crystal  symmetry  method  interband part of Im ε(ω) at a photon energy of 0.5 eV
Mn3CSN  P-3m1, No. 164  ML-r2SCAN  43.1
CoIrTe6 (cobalt iridium telluride)  R-3, No. 148  ML-r2SCAN  43.1
LaPt2Ga3  Cmcm  ML-r2SCAN  50
Pd5NaS (palladium sodium sulfide)  P4/mmm, No. 123  ML-r2SCAN  35.7
La4Ru2Sb5  P2/m  ML-r2SCAN  53
Hf-Pd-Cu compound Hf3PdCu12  P4/mmm, No. 123  ML-r2SCAN  60
Sr-Ca-Rh compound Sr2Ca3Rh2  P2/c, No. 13  ML-r2SCAN  51
Hf-Ga-Ag compound Hf3Ga2Ag3  Pc, No. 7  ML-r2SCAN  54
NiRu7  Fm-3m  ML-r2SCAN  194
Zr-Ca-Rh-Sn compound ZrCaRh4Sn2  P-6m2, No. 187  ML-r2SCAN  57
Sr3Ca6Sn3N2 (strontium calcium tin nitride)  P-3m1, No. 164  ML-r2SCAN  8.0
Ta4Nb15Fe3B17Pb  Cm, No. 8  ML-r2SCAN  70